Machine-learning estimates, not calculations

Calculations on tetragonal Pt2Si(112)/tetragonal Pb2ZrTiO6(100) [perovskite (110)] with ML-r2SCAN+rVV10 (remark: this method failed a lab check: work of separation) yield a work of interfacial separation of 1.51 J/m^2.
With ML-r2SCAN+rVV10, we obtain for tetragonal Sn(101)/face-centered cubic Au(100) a work of interfacial separation of 1.91 J/m^2.
Calculations on Na(110) on tetragonal zirconia-structured HfO2(001) with ML-r2SCAN+rVV10 (remark: this method failed a lab check: a work of adhesion's change between two substrates) yield a work of separation (WoS) of 0.76 J/m^2.
Calculations on orthorhombic Pt3Ge2(100)/B2 TbZn(110) with ML-r2SCAN+rVV10 yield a work of interfacial separation of 3.43 J/m^2.
Calculations on orthorhombic NiGe(101)/cubic BaMoO3(110) with ML-r2SCAN+rVV10 yield a work of interfacial separation of 1.33 J/m^2.
With ML-r2SCAN+rVV10, we obtain for hexagonal Ti3Se4(10-10)/rhombohedral Pt3Te4(0001) a work of interfacial separation of 1.01 J/m^2.
Calculations on rhombohedral CsICl2(10-11)/tetragonal La2O2Te(103) with ML-r2SCAN+rVV10 yield a work of interfacial separation of 1.06 J/m^2.
With ML-r2SCAN+rVV10, we obtain for face-centered cubic Pt(111)/trigonal BaMg2P2(0001) (remark: this method failed a lab check: work of separation) a work of interfacial separation of 2.51 J/m^2.
Calculations on Nb(110) on Sr-ended SrSnO3(010) with ML-r2SCAN+rVV10 (remark: this method failed a lab check: a work of adhesion's change between two substrates) yield a work of separation (WoS) of 1.39 J/m^2.
Calculations on tetragonal NbRu(101)/monoclinic TaTe2(20-1) with ML-r2SCAN+rVV10 yield a work of interfacial separation of 1.74 J/m^2.
Calculations on Pnnm FeAs2(010) on I-42m Cu2CdGeTe4(001) with ML-r2SCAN+rVV10 yield a work of interfacial separation of 0.54 J/m^2.
With ML-r2SCAN+rVV10, we obtain for Fd-3m MgAl2O4(110) on Amm2 BaTiO3(010) a work of interfacial separation of 2.66 J/m^2.
Calculations on Ru(0001) on NbO(110) with ML-r2SCAN+rVV10 (remark: this method has passed no lab check, and failed one on pairs that react) yield a work of separation (WoS) of 3.71 J/m^2.
With ML-r2SCAN+rVV10, we obtain for orthorhombic Cu3Sn(021)/hexagonal BeO(10-10) (remark: this method failed a lab check: work of separation) a work of interfacial separation of 0.96 J/m^2.
Calculations on orthorhombic Y3Ge5(010)/cubic CoSi2(110) with ML-r2SCAN+rVV10 yield a work of interfacial separation of 2.18 J/m^2.
With ML-r2SCAN+rVV10, we obtain for cubic Ir(110)/orthorhombic Y4C5(010) a work of interfacial separation of 5.13 J/m^2.